Learned estimates of DFT results for real and hypothetical materials

crystal	space group	case	functional	remark	result
TcWC₂	R3̄m, no. 166	-	ML-DFT-r2SCAN	-	bulk elastic modulus 367 GPa
MgBeZnSi3N6	Pm	-	ML-DFT-HSE06	-	predicted E_gap 5.42 eV
a-Ga₁₆Mg₇As₉Se₆₈ (at.%)	-	-	ML-r2SCAN+D3	a learned potential made the glass	E_form -0.34 eV per atom
a-Co₅₈Ge₁₄B₂₈ (at.%)	-	-	ML-DFT-r2SCAN	a learned potential made the glass	E_form 0.00 eV per atom
orthorhombic silver indium sulfide	-	silver interstitial (Agᵢ), under the most favorable growth conditions for the defect	ML-r2SCAN with HSE06 band edges	further charges may be stable	energy of defect formation with the Fermi level at the gap centre 0.55 eV
IrO₂(110)/single-layer MoSSe (Se side down) junction	-	-	ML-r2SCAN+rVV10 with HSE06 band edges	this method failed a lab check	Schottky barrier Φn 1.71 eV
Y3Mo(PO4)4	P1	-	ML-DFT-r2SCAN	-	shear modulus 45.7 GPa
SrZr₃Hf₃N₈	R3̄m, no. 166	-	ML-DFT-r2SCAN	-	bulk elastic modulus 200 GPa
Zr₃Mo electrode on a-HfSiO₄	-	-	ML-DFT-r2SCAN	a learned potential made the glass; this method failed a lab check	effective gate work function φm,eff 3.92 eV
(103)-oriented Zn₃Sr₅ surface	P4/mmm, no. 123	-	ML-DFT-r2SCAN	-	surface energy 0.51 J/m²
Zr	P63/mmc	dilute Ga solute	ML-DFT-r2SCAN	-	solution energy referenced to the solute's elemental chemical potential -0.88 eV
a-(HfO₂)₀.₉₇₄(Ta₂O₅)₀.₀₁₅(La₂O₃)₀.₀₁	-	-	ML-r2SCAN with HSE06's shift	a learned potential made the glass; this method failed a lab check	predicted Tauc gap 5.34 eV
amorphous Ge12Ga15Si7Se46S20	-	-	an ML model of a learned potential	-	mass density 3.71 g/cc
AlZn₂AgSe₄	I4̄2m, no. 121	-	ML-DFT-HSE06	-	electronic contribution to the dielectric constant 6.01
LaScO3/AgTa0.5Nb0.5O3 on NdScO3(001)	-	-	an ML model of a dielectric-dependent hybrid with spin–orbit coupling	this method failed a lab check	CBM of the second layer relative to the first layer -2.81 eV
(112)-oriented BaPt₄La₂Ge₃ surface	P4̄m2, no. 115	-	ML-RPBE	-	C adsorption energy (RPBE) 3.16 eV